Compound  Symmetry  Theory  Estimated band-gap energy [eV]
AlW$_{3}$S$_{8}$  No. 25  ML-r2SCAN+rVV10  0.1
MgTa$_{3}$Al$_{4}$CrGa$_{3}$  No. 107  ML-r2SCAN meta-GGA  0.0